ML-GW (G0W0@HSE06) gives BaMn2P2 in No. 86 a predicted band gap of 1.2 eV. ML-HSE gives Na3InF7 in No. 8 a predicted band gap of 2.7 eV.